Rough figures, taken from calculations and perturbed at random

1. hafnium zirconate [Pc, #7], hafnium-site strontium next to hafnium-site tantalum, an ordered alloy: approximate HSE06 association energy (energy cost of separating the pair) for E_F at midgap 0.73 eV
2. θ-aluminum(III) oxide, aluminum-site hafnium next to aluminum-site silicon: approximate HSE06 association energy (energy cost of separating the pair) for neutral defects 2.19 eV
3. hexagonal germanium(IV) oxide, oxygen-site nitrogen next to an oxygen monovacancy: approximate HSE06 (remark: N_O–v_O(0) has rearranged away from the named sites) association energy (energy cost of separating the pair) for N_O× + V_O× ⇌ (N_O–V_O)× 1.9 eV
4. aluminium nitride, nitrogen-site arsenic: approximate HSE06 (remark: As_N can rearrange into a lower defect) E(+1/0) - E_VBM 1.23 eV
5. wurtzite GaN [P63mc], Sc on Ga's site next to interstitial Ga: approximate HSE06 (remark: Sc_Ga–Ga_i(+1) has rearranged away from the named sites; the host may rearrange around Sc_Ga–Ga_i(-1)) E(+1/-1) - E_VBM 3.52 eV
6. wurtzite BeO [P63mc], vacancy of O next to a vacancy of O: approximate HSE06 association energy (energy cost of separating the pair) for V_O× + V_O× ⇌ (V_O–V_O)× 0.01 eV
7. ferroelectric orthorhombic hafnium(IV) oxide, hafnium-site scandium next to hafnium-site strontium: approximate HSE06 E_CBM - E(-1/-3) 4.79 eV
8. monoclinic zirconium(IV) oxide [P21/c, #14], zirconium-site aluminum: approximate HSE06 (remark: the host may rearrange around Al_Zr(+1)) E(+1/0) - E_VBM 0.28 eV
9. c-boron nitride, boron-site beryllium next to boron-site carbon: approximate HSE06 association energy (energy cost of separating the pair) for neutral defects 6.14 eV
10. CuAu-type InGaAs2, gallium-site beryllium next to arsenic-site tellurium, an ordered alloy: approximate HSE06 association energy (energy cost of separating the pair) for neutral defects 0.83 eV
11. zinc-blende SiGe [F-43m], C on Si's site next to a vacancy of Si, an ordered alloy: approximate HSE06 (remark: C_Si–v_Si(-2) can rearrange into a lower defect; C_Si–v_Si can rearrange into a lower defect) E(-1/-2) - E_VBM 0.76 eV
12. hafnium(IV) silicate [I41/amd, #141], hafnium-site lanthanum next to oxygen-site nitrogen: approximate HSE06 E_CBM - E(0/-1) 5.59 eV
13. yttrium sesquioxide [Ia-3, #206], diffusion of oxygen-site nitrogen via oxygen vacancies, bixbyite, +1 charge state: approximate r²SCAN 3D migration barrier 2.01 eV
14. carbon [Fd-3m, #227], substitutional nitrogen next to substitutional nitrogen: approximate HSE06 E(+1/0) - E_VBM 0.7 eV
15. monoclinic gallium sesquioxide, gallium-site beryllium: approximate HSE06 E_CBM - E(0/-1) 3.27 eV
16. magnesium monoxide, oxygen-site nitrogen next to oxygen-site nitrogen: approximate HSE06 (remark: N_O–N_O(+4) may not be converged) E_CBM - E(+4/+3) 6.17 eV